Compound; Space group; Case; Theory; Remark; Result
Na4ZrSe4; P42/nmc; -; ML-r2SCAN+rVV10; -; conduction-band effective mass 1.61 mₑ
Bi₄SrS₇; Cm; F substituting for S; ML-DD-RSH-CAM; further charges may be stable; (+1/0) donor level above the valence band 1.69 eV
Cs3Ge3I8Cl; Fddd; -; ML-r²SCAN; -; ε_∞ (r2SCAN) 5.49
SnNaSb; C222₁; (110)-oriented surface; ML-r²SCAN; -; ionisation energy 4.00 eV
1L α-In₂Se₃ (tetrahedral In down) contacted by As (0001); -; -; ML-r2SCAN+rVV10 with HSE06 band edges; this method failed a lab check; n-SBH 0.57 eV
Ti₂BiKO₆; Pma2; (001)-oriented surface, from the bulk band edges; ML-r²SCAN; -; ionisation energy 4.65 eV
melt-quenched amorphous Zr-Lu-La-Y-O (cation ratio Zr:Lu:La:Y = 63:28:4:5); -; -; ML-r²SCAN; a learned potential made the glass; DC dielectric constant 21.0
Ga₄Li₂₀H₇F₂₅; R3; -; ML-HSE; -; predicted band-gap energy 6.41 eV
YAg5GePtS6; C2/c; (10-1) surface, from the bulk band edges; ML-HSE; -; ionisation energy 5.78 eV
InRuCu₃P₄; C2/m; -; ML-r²SCAN; -; predicted band-gap energy 0.00 eV
CaSr₂S₃; P3̄m1; N substituting for S, defect formation energy minimized over growth conditions; ML-r2SCAN+rVV10 with HSE06 band edges; further charges may be stable; defect formation energy with E_F halfway between the VBM and CBM 1.63 eV
LiNb2N3; P63/mcm; -; ML-r²SCAN; -; shear modulus 150 GPa
Ta2AlO; Cmcm; (131) surface; ML-r²SCAN; -; WF 4.07 eV
Ir₇KCs₂O₁₈; Pmm2; (111)-oriented surface; ML-RPBE; -; RPBE adsorption energy of O 1.73 eV
amorphous SiO₂/HfO₂ stack with an oxide layer whose cations are 75% niobium and 25% technetium; -; -; ML-r²SCAN; "a learned potential made the glass; this method failed a lab check; the HfO2 is largely crystalline"; threshold voltage shift -0.294 V
PtMnTe4; P21/m; -; ML-vdW-DF3-opt2; -; predicted band-gap energy 0.00 eV